Estimates, from a fitted model

For each compound: ML-estimated band gap E_g [eV]; ML-estimated coefficient of thermal expansion [10⁻⁶/K]; ML-estimated rigidity modulus [GPa]; ML-estimated elastic modulus [GPa]
Bi2Te2.93Se0.07: 0.18, 15.1, 19, 47.4
Tl2CeSb2Se7: 0.99, 16.3, 14, 35.8
AgP: 1.10, 14.9, 24, 65
CuBr0.97Cl0.03: 3.01, 15.3, 11, 29.5
KAl0.9In0.1Se2: 3.12, 24.6, 11, 27.2
YbSr2SbO6: 3.53, 8.3, 68, 179
ordered Mg0.5Cd0.5Se: 2.80, 4.3, 16, 42.8
PbBiN2Cl: 1.38, 15.2, 27, 67
Cs2NbCu0.9Tl0.1Se4: 2.09, 24.6, 9, 21.9
Pb0.6Si0.4In6Te10: 0.98, 13.6, 12, 31.9
Sn3Cd3Ho2As8: 0.52, 8.0, 25, 64
Bi2Te2.95S0.05: 0.18, 15.0, 18, 47.2
Ag3.6Ba6Sn3.4S16: 2.20, 13.4, 22, 55
Na0.3K0.7YO2 (R-3m, #166): 6.11, 14.2, 54, 136
RbCd0.98Tm0.02Cl3: 5.15, 25.8, 12, 31.2
ordered BeSn0.5Si0.5As2: 1.43, 6.1, 50, 120
BaZr0.85B0.15S3: 1.60, 12.9, 31, 76
Au2S2.85Se0.15: 1.31, 16.0, 13, 34.6
Ag3La3Sb4Se12: 1.17, 15.0, 20, 50.1
KAl0.2Co0.8SiO4 (P63): 3.04, 11.7, 38, 97
Bi2Te1.04Se1.96: 0.24, 14.4, 20, 52
CsPbBr1.55Cl1.45: 2.58, 28.5, 8.0, 20.9
Bi0.2Pb0.8Se: 0.09, 18.8, 24, 63
BaTi1.96K0.04O5: 3.39, 11.0, 67, 174